Predictions of a model fitted to DFT:

ML-r2SCAN+rVV10 shifted to the HSE06 gap predicts that BrH4C2HO4 [P2_1/c] has an Abbe number V_d of 36. ML-r2SCAN+U shifted to the HSE06 gap gives Nb2Ni2PdO9 [R-3] an Abbe number V_d of 10. ML-r2SCAN shifted to the HSE06 gap gives Ba4MgSnNb2O12 [R-3m] an Abbe number V_d of 32. ML-r2SCAN shifted to the HSE06 gap + spin-orbit coupling predicts that ordered BaSi0.5Ge1.5HgO6 [Cmcm] has an Abbe number V_d of 31. ML-r2SCAN shifted to the HSE06 gap gives AcSbF8 [P2_1/m] an Abbe number V_d of 83. ML-r2SCAN+rVV10 shifted to the HSE06 gap predicts that C12H6N18ORb2 [C2/c] has an Abbe number V_d of 27. ML-r2SCAN shifted to the HSE06 gap gives PbSiS3 [P2/c] an Abbe number V_d of 12. ML-r2SCAN shifted to the HSE06 gap gives Bi3TiF13 [P63/mcm] an Abbe number V_d of 34. ML-r2SCAN+rVV10 shifted to the HSE06 gap predicts that P12H10Ni2N4O8 [P2_1/c] has an Abbe number V_d of 17. ML-r2SCAN shifted to the HSE06 gap predicts that K2SnW3O12 [C2] has an Abbe number V_d of 25. ML-r2SCAN shifted to the HSE06 gap gives MgO2 [Pna21] an Abbe number V_d of 67. ML-r2SCAN shifted to the HSE06 gap gives CsYC2S6 [P-1] an Abbe number V_d of 14. ML-r2SCAN shifted to the HSE06 gap gives GdGeTaO6 [P312] an Abbe number V_d of 41. ML-r2SCAN shifted to the HSE06 gap gives Sr2ZnO3 [Cmc21] an Abbe number V_d of 30. ML-r2SCAN shifted to the HSE06 gap + spin-orbit coupling predicts that NaTbF4 [P4/mmm] has an Abbe number V_d of 99. ML-r2SCAN shifted to the HSE06 gap predicts that PdTiF6 [R-3] has an Abbe number V_d of 23. ML-r2SCAN shifted to the HSE06 gap predicts that LaBrO4 [P2_1/c] has an Abbe number V_d of 42. ML-r2SCAN shifted to the HSE06 gap gives BaZr(PO4)2 [C2/m] an Abbe number V_d of 54. ML-r2SCAN shifted to the HSE06 gap gives ordered Ba2Sr0.25Ca0.75WO6 [P-1] an Abbe number V_d of 28. ML-r2SCAN+U shifted to the HSE06 gap predicts that CeLa2MgO6 [C2/m] has an Abbe number V_d of 31. ML-r2SCAN shifted to the HSE06 gap + spin-orbit coupling predicts that NaInF4 [P6_1] has an Abbe number V_d of 71. ML-r2SCAN+rVV10 shifted to the HSE06 gap gives Ag(BH3)I [P21/m] an Abbe number V_d of 22. ML-r2SCAN shifted to the HSE06 gap gives C13H7ClN2O2 [P-1] an Abbe number V_d of 10. ML-r2SCAN shifted to the HSE06 gap predicts that Zn4Y6O12S [C2] has an Abbe number V_d of 32.